A fitted model's guesses

According to ML-HSE06 with spin–orbit coupling, an Al₀.₈₇₅In₀.₁₂₅P/GaP₀.₃₇₅As₀.₆₂₅ heterostructure, coherently strained to (001)-oriented GaP (remark: this method failed a lab check) has a conduction band offset of the second layer with respect to the first layer of 0.55 eV.

According to an ML model of a dielectric-dependent hybrid with spin–orbit coupling, a PbTi₀.₂₅Zr₀.₇₅O₃/PbSnO₃ heterostructure, coherently strained to (001)-oriented SrZr₀.₂₅Hf₀.₇₅O₃ (remark: this method failed a lab check) has a conduction band offset of the second layer with respect to the first layer of -0.49 eV.

At the ML-r2SCAN and r2SCAN+rVV10 level, ordered Rb₂MgSiTe₀.₅Se₀.₅S₃ [#15] shows a static dielectric constant κ of 7.2.

According to ML-r2SCAN+rVV10, a-Al₀.₆₄Na₀.₂₁Si₀.₁₅O₁.₃₆₅ (remark: a learned potential made the glass) has an E_form of -3.04 eV/atom.

At the ML-r2SCAN level, O16 Po1 Sn7 [#2] shows an incompressibility of 192 GPa.

At the ML-r2SCAN level, the (11-1) surface of Rh3Bi4 [C2/m] shows a WF of 4.15 eV.

At the ML-HSE06 level, the (0 0 1) surface of strontium silicide Sr₂Si [#62] (from the bulk band edges) shows a VBM depth below vacuum of 2.52 eV.

At the ML-r2SCAN level, FeCo3Ni2 [P-62m] shows a shear modulus μ of 89 GPa.

At the ML-r2SCAN+rVV10 level, a (1 0 1̄)-oriented ordered Sn₀.₈Si₀.₂O₂ surface [#4] shows a VBM depth below vacuum of 7.60 eV.

At the ML-r2SCAN+rVV10 with HSE06 band edges level, a film of bcc Li(110) on tetragonal SnO₂(110) (remark: this method failed a lab check) shows a Schottky barrier to the conduction band of -0.61 eV.

According to ML-r2SCAN+rVV10, the Sr(111)/MoC(101̄1) (tungsten carbide type) interface (remark: this method failed a lab check) has an interfacial cleavage energy of 1.89 J m⁻².

At the ML-r2SCAN with HSE06 band edges level, Dy vacancy in Dy10Cd3Hg2Se20 [Pnma] (in the growth that favours it most) (remark: further charges may be stable) shows an E_form (EF at midgap) of 1.36 eV.